- Gd2Mo3O20Te3 (R-3, No. 148): ML-r2SCAN predicted change in band gap per unit volumetric strain 0.0 eV
- H12N3O7V (I-42m, No. 121): ML-r2SCAN + SOC r2SCAN Eg w/ SOC 3.8 eV
- EuMnGeSe4 (Ama2): ML-r2SCAN+rVV10 hydrostatic bulk modulus 38 GPa
- BaLa2O14P4(001) surface (P-1, No. 2): ML-r2SCAN+U predicted surface band gap 4.7 eV
- As2Pd (C2/c, No. 15): ML-r2SCAN stabilisation energy of the electron polaron 2 meV
- Co3Pd5 (Cm): ML-r2SCAN interband ε2 at 0.75 eV 60
- AsHgPt5 (P4/mmm, No. 123): ML-r2SCAN ρ0 × λ 15 ×10⁻¹⁶ Ω m²
- AlCuPt (P-62m): ML-r2SCAN unscreened Drude plasma frequency ħω_p 5.5 eV